Properties predicted by machine learning:

We ran ML-DFT-r2SCAN on Zn5GeAs2S4 (I4/m) and found that its bulk modulus is 66 GPa.

When Sr7Zn4Th6O21 (C2/m) is calculated with ML-r2SCAN+U, the bulk modulus is 114 GPa.